Estimated by a model fitted to DFT

crystal & symmetry & case & functional & remark & result \\
\hline
C (carbon) & Fd-3m & complex of a C interstitial and a substitutional Si impurity & ML-predicted HSE06 hybrid DFT & shallow levels aren't counted & transition level above valence band (0/-1) 3.33 eV \\
wurtzite AlN & P63mc & Fe on Al's site next to Mg on Al's site & ML-predicted HSE06 hybrid DFT & shallow levels aren't counted & transition level above valence band (+1/0) 0.17 eV \\
zinc-blende GaAs & F-43m & Ge on Ga's site next to a vacancy of Ga & ML-predicted HSE06 hybrid DFT & shallow levels aren't counted & transition level above valence band (-1/-2) 0.45 eV \\
theta-Al2O3 & C2/m & C on Al's site next to interstitial H & surrogate HSE06 hybrid DFT & shallow levels aren't counted & transition level above valence band (0/-2) 5.64 eV \\
4H-SiC & P63mc & interstitial F next to interstitial Fe & ML-estimated HSE06 hybrid DFT & shallow levels aren't counted & transition level above valence band (0/-1) 2.68 eV \\
HfO2 & Pca21 & interstitial Ni next to interstitial O & ML-predicted HSE06 hybrid DFT & shallow levels aren't counted & transition level above valence band (0/-1) 2.85 eV \\
bixbyite In2O3 & Ia-3 & Cd on In's site next to interstitial C & ML-estimated HSE06 hybrid DFT & shallow levels aren't counted & transition level above valence band (+3/+1) 2.29 eV \\
beta-gallium oxide & C2/m & complex of In at the Ga position and Cd at the Ga position & ML-estimated HSE06 hybrid DFT & shallow levels aren't counted & transition level above valence band (+1/0) 0.56 eV \\